Machine-learning estimates, not calculations

Cu(001) on top of O-terminated delafossite-type PtCoO2(01−11) by ML-estimated r2SCAN+rVV10 (remark: this method has passed no lab check, and failed one on pairs that react) => interface separation energy 2.25 J m-2
I-42m Cu2CdGeTe4(001) covered by P-43m Cu3TaTe4(100) by ML-estimated r2SCAN+rVV10 => work of separation per unit area 0.79 J m-2
Fm-3m LaP(100) covered by P6_3/mmc Sr(10-10) by ML-estimated r2SCAN+rVV10 (remark: this method failed a lab check: work of separation) => work of separation per unit area 0.94 J m-2
Pm-3m ErMg(111) covered by P-3m1 Ni2In3(0001) by ML-estimated r2SCAN+rVV10 => work of separation per unit area 2.78 J m-2
P6_3/mmc Re(10-11) covered by Pnma PtSi(100) by ML-estimated r2SCAN+rVV10 => work of separation per unit area 4.14 J m-2
R-3m PtCoO2(01-12) covered by Pnma Pt2Ge3(100) by ML-estimated r2SCAN+rVV10 => work of separation per unit area 2.21 J m-2
P2_13 RhSi(110) covered by Pm-3m ZrIr3(100) by ML-estimated r2SCAN+rVV10 => work of separation per unit area 4.61 J m-2
Fm-3m HoN(100) covered by C2/m Ta2Te3(20-1) by ML-estimated r2SCAN+rVV10 (remark: this method failed a lab check: work of separation) => work of separation per unit area 0.52 J m-2
Fm-3m Co2MnSn(100) on P63/mmc Tm(0001) by ML-estimated r2SCAN+rVV10 => work of separation per unit area 4.29 J m-2
Ccce AuSn4(001) covered by Pm-3m Pd3Sn(111) by ML-estimated r2SCAN+rVV10 => work of separation per unit area 2.03 J m-2
Fd-3m Ge(100) covered by I-42d CuGaSe2(110) by ML-estimated r2SCAN+rVV10 => work of separation per unit area 0.77 J m-2
Al(001) on top of B-type pentoxide-type Ta2O5(110) by ML-estimated r2SCAN+rVV10 (remark: this method failed a lab check: a work of adhesion's change between two substrates) => interface separation energy 1.09 J m-2